Predictions of a model fitted to DFT (not first-principles results).

We ran an ML model of the study of adsorption in HSE06 (starting from r2SCAN's structures) on a (001)-oriented intermetallic LaNi2Sn surface in Pmma, orthorhombic and found that its ΔE_H* (HSE06) is -0.36 eV. We ran ML-HSE06 on a nitrogen-for-oxygen substitution in calcium lanthanum oxide CaLa2O4 in Cmc2_1, orthorhombic (remark: further charges may be stable) and found that its (0/-) acceptor level above the valence band is 2.13 eV.